Machine-learning estimates, not calculations

compound, symmetry, system, theory, remark, result
baddeleyite-type HfO₂, -, vanadium in an interstitial position neighboring a substitutional carbon impurity at the hafnium site, estimated HSE, -, binding energy Eb for Fermi energy at mid-gap (energy released on pairing) 1.87 eV
2H-WS2, P63/mmc, Be on W's site next to interstitial Li, estimated HSE, -, binding energy Eb for (Be_W–Liᵢ) (q = -1) formed from Be_W (q = -2) + Liᵢ (q = +1) (energy released on pairing) 1.38 eV
alpha-quartz GeO2, P3121, Ca on Ge's site next to O on Ge's site, estimated HSE, shallow levels aren't counted, (0/+1) CTL above the VBM 1.41 eV
ZnTe, F-43m, "In migration by the interstitial mechanism, zinc-blende, charge +3", ML-estimated r²SCAN, -, migration barrier 1.21 eV
beta-Ga₂O₃, No. 12, fluorine-zinc pair (Fᵢ–Zn_Ga), estimated HSE, -, binding energy Eb for neutral defects (energy released on pairing) 0.66 eV
cubic Sc₂O₃, -, germanium-aluminum pair (Ge_Sc–Al_Sc), ML-estimated HSE, shallow levels aren't counted, (-1/+1) CTL above the VBM 4 eV
baddeleyite (ZrO₂), -, tin-germanium pair (Sn_Zr–Ge_Zr), estimated HSE, -, binding energy Eb for (Ge_Zr–Sn_Zr) (q = 0) formed from Ge_Zr (q = 0) + Sn_Zr (q = 0) (energy released on pairing) 0.22 eV
GaSb, -, nitrogen-nitrogen pair (N_Sb–N_Sb), ML-HSE, -, binding energy Eb for neutral defects (energy released on pairing) -0.18 eV
GaP, -, nitrogen-indium pair (Nᵢ–In_Ga), ML-estimated HSE, shallow levels aren't counted, (-1/0) CTL above the VBM 1.07 eV
4H-SiC, No. 186, "potassium–vacancy pair moving on the silicon sublattice, charge state -1", ML-r²SCAN, -, migration barrier 4.17 eV
alpha-quartz SiO2, P3221, Fe on Si's site next to N on O's site, surrogate HSE, shallow levels aren't counted, (+1/+2) CTL above the VBM 0.53 eV
Ge, -, tellurium-carbon pair (Te_Ge–C_Ge), estimated HSE, -, binding energy Eb for (C_Ge–Te_Ge) (q = 0) formed from C_Ge (q = 0) + Te_Ge (q = +2) + 2 e⁻ (energy released on pairing) 0.42 eV
zinc-blende InP, F-43m, S on P's site next to interstitial Mn, ML-HSE, -, binding energy Eb for neutral defects (energy released on pairing) 0.07 eV
CuAu-I ordered InGaAs2, P-4m2, "Be on Ga's site next to Sr on In's site, an ordered alloy", estimated HSE, -, binding energy Eb for (Be_Ga–Sr_In) (q = 0) formed from Be_Ga (q = -1) + Sr_In (q = -1) + 2 h⁺ (energy released on pairing) 0.13 eV
wurtzite GaN, P63mc, Al on Ga's site next to Y on Ga's site, ML-HSE, -, binding energy Eb for Fermi energy at the valence band edge (energy released on pairing) 0.03 eV
hexagonal La₂O₃, No. 164, zirconium-beryllium pair (Zr_La–Be_La), surrogate HSE, -, binding energy Eb for (Be_La–Zr_La) (q = -3) formed from Be_La (q = -2) + Zr_La (q = -1) (energy released on pairing) 0.36 eV
alpha-Al₂O₃, -, molybdenum-germanium pair (Mo_Al–Ge_Al), ML-HSE, -, binding energy Eb for (Ge_Al–Mo_Al) (q = -3) formed from Ge_Al (q = -1) + Mo_Al (q = -2) (energy released on pairing) 0.06 eV
cubic diamond (C), -, beryllium-silver pair (Be_C–Ag_C), ML-predicted HSE, shallow levels aren't counted, (-2/-1) CTL above the VBM 3.16 eV
2H-WSe₂, -, chromium-carbon pair (Crᵢ–C_Se), ML-estimated HSE, -, binding energy Eb for Fermi energy at the conduction band edge (energy released on pairing) 1.74 eV
diamond cubic Si, Fd-3m, Pt on Si's site next to interstitial Cu, ML-estimated HSE, shallow levels aren't counted, (0/+1) CTL above the VBM 0.47 eV
rhombohedral YOF, No. 166, "tin diffusing interstitially, charge state +2", estimated HSE, -, migration barrier 1.73 eV
cuprite Cu₂O, No. 224, "bromine diffusing interstitially, charge state +3", estimated HSE, -, migration barrier 0.79 eV
AlN, -, cadmium-calcium pair (Cd_Al–Ca_Al), ML-estimated HSE, -, binding energy Eb for (Ca_Al–Cd_Al) (q = -2) formed from Ca_Al (q = -1) + Cd_Al (q = -1) (energy released on pairing) -0.57 eV
2H-MoS₂, No. 194, titanium-hafnium pair (Ti_Mo–Hf_Mo), surrogate HSE, -, binding energy Eb for neutral defects (energy released on pairing) 0.17 eV
monoclinic InGaZnO₄, No. 10, "sodium-boron pair (Na_Ga–B_Ga), ordered mixed crystal", ML-estimated HSE, -, binding energy Eb for (B_Ga–Na_Ga) (q = +1) formed from B_Ga (q = +1) + Na_Ga (q = 0) (energy released on pairing) 1 eV
beta-Si₃N₄, -, zirconium-tin pair (Zr_Si–Sn_Si), ML-HSE, shallow levels aren't counted, (-2/0) CTL above the VBM 3.99 eV
rutile SnO₂, No. 136, nitrogen-magnesium pair (N_O–Mg_Sn), ML-estimated HSE, -, binding energy Eb for (Mg_Sn–N_O) (q = +5) formed from Mg_Sn (q = +1) + N_O (q = +4) (energy released on pairing) 3.57 eV
MgO, -, "boron diffusing interstitially, charge state +1", ML-estimated r²SCAN, -, migration barrier 2.01 eV
h-BN, P63/mmc, N on B's site next to Se on N's site, ML-estimated HSE, -, binding energy Eb for (N_B–Se_N) (q = +1) formed from N_B (q = 0) + Se_N (q = +1) (energy released on pairing) 1.5 eV
HfZrO4, Pc, "Te on O's site next to a vacancy of Zr, an ordered alloy", ML-predicted HSE, shallow levels aren't counted, (-2/0) CTL above the VBM 2.71 eV
CaF2, Fm-3m, "Y migration by the vacancy mechanism, fluorite-type, on Ca's site, paired with a vacancy of Ca, charge -1", ML-r²SCAN, -, migration barrier 2.83 eV
zinc-blende GaAs, F-43m, Cl on As's site next to interstitial Li, surrogate HSE, -, binding energy Eb for (Cl_As–Liᵢ) (q = +3) formed from Cl_As (q = +2) + Liᵢ (q = +1) (energy released on pairing) -0.62 eV